Estimates only: a machine-learned model predicted what each named method would give, and no value below is a calculation or measurement. Some random noise has been added.

Applied to one iron atom in an interstitial position in the interfacial region of Pd$_3$Sn/SiGe (001) (remark: an idealized interface), estimated r²SCAN gives the interfacial segregation energy as -1.8 eV.
At the estimated r²SCAN level, the interfacial dopant segregation energy for substitutional carbon on the Si site at the buried interface of Nb$_3$Ge-covered Si (111) (remark: an idealized interface) is about -0.5 eV.
In estimated r²SCAN, the bulk-to-interface segregation energy associated with an interface between VPd$_3$ (relaxed from COD 2311010) and SiGe (001) containing one nitrogen atom in an interstitial position (remark: an idealized interface) is -1.60 eV.
In the case of a substitutional tin atom at the junction of V$_3$Si (A15) and Si (110) (remark: an idealized interface), the segregation energy per dopant atom from estimated r²SCAN is -0.21 eV.
We consider a single iron interstitial sitting between the Ti$_3$Pt$_5$ (relaxed from COD 1522192) film and the Si (110) surface (remark: an idealized interface), for which the estimated r²SCAN energy of segregation (dopant at the optimal interface site minus dopant in the semiconductor) is -1.5 eV.
The table lists the estimated r²SCAN bulk-to-interface transfer energy (dopant energy at the best interface site minus that in the semiconductor) for the S_i defect located at the Si (111)/LaRh$_3$ (relaxed from COD 1539391) boundary (remark: an idealized interface) as about -2.0 eV.
The estimated r²SCAN functional places the segregation energy (energy change on moving the dopant from inside the semiconductor to its most stable interface site) for the Pd$_2$Ga/Si (110) heterointerface hosting a substitutional sulfur atom (remark: an idealized interface) at about -1.91 eV.
The estimated r²SCAN data give the energy of segregation (dopant at the optimal interface site minus dopant in the semiconductor) for YPt$_2$ on Si (001) with the Ru_i defect at the interface (remark: an idealized interface) as -2.3 eV.
Note that the estimated r²SCAN interface segregation energy (lowest-energy interface site minus semiconductor bulk site) for an interface between a-Sn$_{0.6}$Zn$_{0.4}$O$_{1.6}$ and Si (001) containing one ruthenium atom in an interstitial position (remark: an idealized interface; a learned potential made the glass) is 0.1 eV.
